These calculated values have been blurred a little, so none is exact

- rutile GeO2, nearest-neighbour configuration of one N atom in place of a host O atom and a single Ga atom replacing Ge: approximate HSE06 charge-conserving binding energy for Ga_Ge(-1) + N_O(-1) → Ga_Ge–N_O(-2) -0.92 eV
- monoclinic HfO2 (P21/c), complex of barium substituting for hafnium and substitutional nitrogen on the oxygen sublattice: approximate HSE06 (remark: Ba_Hf–N_O(+4) may not be converged; the host may rearrange around Ba_Hf–N_O(+4); the host may rearrange around Ba_Hf(0)) charge-conserving binding energy for Ba_Hf(0) + N_O(+4) → Ba_Hf–N_O(+4) 2.22 eV
- tetragonal SrTiO3, Mg on Ti's site next to Nb on Ti's site: approximate HSE06 (remark: sensitive to the host's soft mode; the perfect host can distort, which the reference lacks) binding energy when E_F lies at mid-gap 0.18 eV
- rhombohedral LaAlO3 (R-3c), N_O substitution next to a Sr_La substitution: approximate HSE06 binding energy associated with N_O(-1) + Sr_La(-1) → N_O–Sr_La(-2) -0.17 eV
- α-Al2O3 (R-3c), Cl on O's site next to Ga on Al's site: approximate HSE06 binding energy (positive if they attract) (between neutral defects) 1.02 eV
- wurtzite AlN (P63mc), Be_Al-Be_Al pair: approximate HSE06 fixed-charge binding energy (q = -2) -0.11 eV
- β-Ga2O3, nearest-neighbour pair of an interstitial Ga atom and a single N atom replacing O: approximate HSE06 binding energy in the neutral charge state 3.05 eV
- wurtzite GaN (P63mc), Si on Ga's site next to interstitial F: approximate HSE06 (remark: Si_Ga–F_i(+2) can rearrange into a lower defect; F_i can rearrange into a lower defect) binding energy for E_F pinned at the valence band's top -0.63 eV